Crystal; Space group; System; Functional; Remark; Result
Pd(001) deposited on zircon-structured YPO4(100); -; -; ML-r2SCAN+rVV10; this method failed a lab check; interface separation energy 0.91 J m-2
HfPd3 on SiGe(001); -; -; ML-r2SCAN; -; interface energy 0.94 J m-2
SnMn2Sr3Sb2O13; P63mc; -; ML-r2SCAN+U; -; formation energy from the elements -2.32 eV atom⁻¹
Ni4ZrP2; P42/mnm; (2 0 1) slab; ML-RPBE; -; nitrogen adsorption energy calculated with the RPBE functional -0.27 eV
AlAs0.125P0.875/Cd0.6875Mg0.3125S interface grown on GaP(110); -; -; ML-HSE06+SOC; this method failed a lab check; hole barrier from AlAs0.125P0.875 into Cd0.6875Mg0.3125S 0.76 eV
MnSn2S2Cl2; C2/m; -; ML-r2SCAN+rVV10; -; CBM effective mass 0.51 mₑ
Ag12Sc3YCl24; Pm; -; ML-r2SCAN+rVV10; -; formation energy from the elements -1.38 eV atom⁻¹
Cu2BaO3; P21/m; neutral V_Ba, Ba-rich; ML-r2SCAN; -; formation enthalpy 7.09 eV